1. amorphous B64Ge36 oxide: ML-r2SCAN+rVV10 (remark: a learned potential made the glass) mass density 2.61 g/cm³
2. Nb0.94Ca0.06O2.41 glass: ML-r2SCAN+rVV10 (remark: a learned potential made the glass) mass density 4.14 g/cm³
3. Ta0.58Ge0.31Ba0.11O2.18 glass: ML-r2SCAN+rVV10 (remark: a learned potential made the glass) mass density 6.38 g/cm³
4. As0.35S0.35Ga0.3 glass: ML-r2SCAN+rVV10 (remark: a learned potential made the glass) mass density 4.08 g/cm³
5. N0.76B0.15P0.09 glass: ML-DFT (r2SCAN) (remark: a learned potential made the glass) mass density 2.81 g/cm³
6. Ca0.42Zr0.24Ta0.17Si0.17O1.66 glass: ML-r2SCAN+rVV10 (remark: a learned potential made the glass) mass density 4.57 g/cm³
7. amorphous B59Ge31Zr10 oxide: ML-r2SCAN+rVV10 (remark: a learned potential made the glass) mass density 2.89 g/cm³
8. amorphous Ti91Sr9 oxynitride with 42% N: ML-r2SCAN+rVV10 (remark: a learned potential made the glass) mass density 4.18 g/cm³